melt-quenched amorphous Zr₆₉Cu₃₁
functional: ML-r2SCAN meta-GGA
remark: a learned potential made the glass; the modulus is about 15% above a fully relaxed glass's
Young's modulus: 69 GPa

AgZn₂AlSe₄ (I4̄2m, #121), aluminum vacancy (V(Al))
functional: ML-r2SCAN+rVV10 with HSE06 band edges
remark: further charges may be stable
transition level above valence band (0/-1): 0.92 eV

Cu2As on Si(001), with segregated Ge
functional: ML-r2SCAN meta-GGA
interface energy: 0.44 J/m²

Fe₂VO₅ (I4₁/amd, #141), at a temperature of 300 K
functional: ML-r2SCAN+U
isotopically pure lattice thermal conductivity: 5.9 W/(m K)

glassy (Al₂O₃)₀.₂₈₂(HfO₂)₀.₄₈₇(MgO)₀.₂₃₁
functional: ML-r2SCAN+rVV10
remark: a learned potential made the glass
Young's modulus: 147 GPa

tetragonal PbTiO₃(210)/cubic GaN(100)
functional: ML-r2SCAN+rVV10
remark: this method failed a lab check
work of separation: 3.08 J/m²

LiLa₄AlO₈(131) surface (Cmmm, #65)
functional: ML-r2SCAN meta-GGA
ionization potential: 5.60 eV

LuCu₃Tc₄O₁₂ (Im3̄, #204)
functional: ML-r2SCAN+U
hole mass: 2.88 m_e